Note: every value here is a machine-learned estimate of the named method's result; none was calculated or measured. Some random noise has been added.

Here the work of separation after relaxation for a film of Pd(111) on delafossite-type PtCoO2(11-20) with 6.1e14 atoms/cm² of C at the interface (remark: this method has passed no lab check, and failed one on pairs that react) is given by ML-predicted r2SCAN+rVV10 as 2.4 J/m2.
Q: What is the ML-predicted r2SCAN+rVV10 relaxed work of separation (impurity left on the energetically preferred surface) for Au(111) on SnO2(110) (rutile structure) with N at a dose of 3.5e14 cm^-2 where the two meet (remark: this method failed a lab check: a work of adhesion's change between two substrates)? A: 0.5 J/m².
Property: separation energy per unit area (after relaxation, impurity kept on the side that minimizes the energy); system: Ag(111) on LaOBr(001) (matlockite structure) with a sheet density of 1.3e15 O atoms per cm² where the two meet (remark: not checked against measurements); ML-predicted r2SCAN value: 0.06 J/m2.
If you need the relaxed separation work for the interface between Cu(001) and W5Si3-type W5Si3(101) containing Zr at a dose of 9.7e14 cm^-2 (remark: not checked against measurements), ML-predicted r2SCAN gives 3.07 J/m2.
[ML-predicted r2SCAN+rVV10] The relaxed adhesion energy (work per area to split the interface, minimized over which surface keeps the impurity) for Al(001)/Ga2O3(010) (β-gallia structure) with O at a dose of 8.7e14 cm^-2 between film and substrate (remark: this method failed a lab check: a work of adhesion's change between two substrates) is 3.26 J/m².
Entry for the Ru(0001)/HfO2(001) (baddeleyite structure) interface after the addition of 5.1e14 atoms/cm² of Zr (remark: this method failed a lab check: a work of adhesion's change between two substrates): ML-predicted r2SCAN+rVV10 work of separation = about 2.7 J/m2.
Turning to CuAu(101) deposited over 10.1 atoms of S per square nanometre on TaC(001) (rock salt structure) (remark: this method has passed no lab check, and failed one on pairs that react), the ML-predicted r2SCAN+rVV10 interfacial work of separation (both surfaces relaxed, impurity retained by the one that binds it more strongly) amounts to 1.48 J/m².
